| compound | space group | method | remark | predicted bandgap energy [eV] |
|---|---|---|---|---|
| Dy<sub>8</sub>Lu<sub>12</sub>In<sub>10</sub>O<sub>45</sub> | P-3c1 | ML-HSE | 4f levels left out | 4.20 |
| P4S3 | Pnma | ML-HSE | - | 3.28 |
| Cs3LiNbSb3N8 | R3m | ML-DD-r²SCANH with spin-orbit coupling | - | 2.95 |
| Mo2OBr2 | C2/m | ML-HSE | - | 2.11 |
| MgNi5As4 | P2/m | ML-HSE | - | 0.00 |
| Hf4S3 | C2/m | ML-HSE | - | 0.00 |
| CsLi<sub>2</sub>VSeS<sub>3</sub> | Ama2 | ML-G0W0 with spin-orbit coupling | - | 3.31 |
| Sr<sub>2</sub>NiTe<sub>4</sub> | I4/mmm | ML-GW (G0W0 from r²SCAN) | - | 0.17 |
| HoSc(BO<sub>3</sub>)<sub>2</sub> | R-3 | ML-G0W0 with spin-orbit coupling | 4f levels left out | 7.85 |
| La<sub>5</sub>CoTc<sub>3</sub>O<sub>16</sub> | P-1 | ML-HSE | - | 1.30 |
| RuC<sub>3</sub>O<sub>3</sub>Br<sub>2</sub> | C2/m | ML-HSEsol | - | 3.62 |
| KTl<sub>2</sub>H<sub>2</sub>I<sub>3</sub> | R-3 | ML-HSE | - | 3.46 |
| Ba<sub>2</sub>SiPo<sub>2</sub>S<sub>2</sub> | Cc | ML-HSE | - | 1.88 |
| Ru<sub>2</sub>Ta<sub>3</sub>O<sub>10</sub> | P4<sub>2</sub>/mnm | ML-HSE | - | 0.16 |
| BeAlSiO<sub>3</sub>N | P-1 | ML-HSE | - | 6.29 |
| BaNi<sub>5</sub>InP<sub>2</sub> | P4/mmm | ML-HSE | - | 0.00 |
| Si<sub>3</sub>SnO<sub>7</sub> | P2<sub>1</sub>/m | ML-HSE | - | 4.78 |
| LiMg<sub>2</sub>BS<sub>4</sub> | Pmn2<sub>1</sub> | ML-HSE | - | 4.49 |
| RbTlIn2F8 | I-4 | ML-HSE | - | 4.93 |
| BeGaBO<sub>4</sub> | I2<sub>1</sub>2<sub>1</sub>2<sub>1</sub> | ML-DD-r²SCANH with spin-orbit coupling | - | 8.14 |
| Ba(PF<sub>6</sub>)<sub>2</sub> | P-1 | ML-HSE | - | 9.98 |
| Na<sub>3</sub>Li<sub>2</sub>Tl<sub>2</sub>Ag<sub>3</sub>O<sub>22</sub> | P-1 | ML-HSE | - | 1.96 |
| ScCoNi3As4 | Pm | ML-HSE | - | 0.00 |
| Be<sub>4</sub>Se<sub>3</sub>O | Pmn2<sub>1</sub> | ML-HSE | - | 4.30 |